Machine-learning estimates, not calculations

Formula, Theory, Remark, Result
tetragonal PaAs2(001) covered by monoclinic TiO(20-1), surrogate r2SCAN+rVV10, -, ideal work of separation (W_sep) 1.73 J/m^2
cubic KMgF3(110) covered by monoclinic Ti8Se3(001), surrogate r2SCAN+rVV10, this method failed a lab check: work of separation, ideal work of separation (W_sep) 0.86 J/m^2
Fm-3m Yb(110) on P21/c MoO2(10-1), surrogate r2SCAN+rVV10, -, ideal work of separation (W_sep) 2.21 J/m^2
Fm-3m Pt(110) on P4/mbm V3B2(100), surrogate r2SCAN+rVV10, -, ideal work of separation (W_sep) 6.24 J/m^2
tetragonal InGaSb2(001) [zincblende (100)] covered by SiC(100) (F-43m), surrogate r2SCAN+rVV10, -, ideal work of separation (W_sep) 2.56 J/m^2
P6/mmm NbB2(0001) on Pm-3m HfIr3(111), surrogate r2SCAN+rVV10, -, ideal work of separation (W_sep) 5.67 J/m^2
cubic LaRh2(111) covered by rhombohedral HgIn(10-14), surrogate r2SCAN+rVV10, -, ideal work of separation (W_sep) 2.45 J/m^2
TiO2(101) (I41/amd) covered by hexagonal Tc(0001), surrogate r2SCAN+rVV10, this method failed a lab check: work of separation, ideal work of separation (W_sep) 1.52 J/m^2
WC-type ZrTe(10-10) covered by tetragonal Pd4S(110), surrogate r2SCAN+rVV10, -, ideal work of separation (W_sep) 1.72 J/m^2
orthorhombic CaZrO3(001) covered by cubic Cu3NbSe4(110), surrogate r2SCAN+rVV10, -, ideal work of separation (W_sep) 0.88 J/m^2
fcc Cu(100) covered by orthorhombic CaTi2O4(021), surrogate r2SCAN+rVV10, -, ideal work of separation (W_sep) 2.57 J/m^2
Y2SiO5(−111) (X2 oxyorthosilicate structure) covered by Pt(001), surrogate r2SCAN+rVV10, this method failed a lab check: a work of adhesion's change between two substrates, separation work 1.56 J/m^2